{"compound": "ZrSi on AlN(000-1)", "method": "ML-r²SCAN with HSE06 band edges", "remark": "this method failed a lab check", "electron barrier [eV]": 2.18}
{"compound": "β-Ga2O3(100) contacted by MgY", "method": "ML-r²SCAN with HSE06 band edges", "remark": "this method failed a lab check", "electron barrier [eV]": 0.03}
{"compound": "diamond(110) contacted by MnSi", "method": "ML-r²SCAN with HSE06 band edges", "remark": "this method failed a lab check", "electron barrier [eV]": 4.29}
{"compound": "PtGe2 on AlGaN2(0001)", "method": "ML-r²SCAN with HSE06 band edges", "remark": "this method failed a lab check", "electron barrier [eV]": 1.95}
{"compound": "AlN(000-1) contacted by ZrNi", "method": "ML-r²SCAN with HSE06 band edges", "remark": "this method failed a lab check", "electron barrier [eV]": 2.10}
{"compound": "diamond(111) contacted by Be2Fe", "method": "ML-r²SCAN with HSE06 band edges", "remark": "this method failed a lab check", "electron barrier [eV]": 4.28}
{"compound": "AlGaN2(0001) contacted by Nb3Au2", "method": "ML-r²SCAN with HSE06 band edges", "remark": "this method failed a lab check", "electron barrier [eV]": 1.21}
{"compound": "TaIr on ZnO(000-1)", "method": "ML-r²SCAN with HSE06 band edges", "remark": "this method failed a lab check", "electron barrier [eV]": 0.01}